crystal	symmetry	system	method	result
Ba₂MnScO₆(1 1 1)	Fm-3m	-	ML-r²SCAN	surface formation energy 1.1 J m-2
KNaTlSbCl6	P63	-	ML-r2SCAN+rVV10, without spin-orbit coupling, averaged at 300 K	mean hole effective mass m_h* 2.5 m_0
Cu₃SnTe₄(0 0 1)	P-42m	-	ML-r2SCAN+rVV10	vacuum work function 5.1 eV
Rh	-	dilute Cu solute	ML-r²SCAN	E_sol relative to the pure solute element 0.3 eV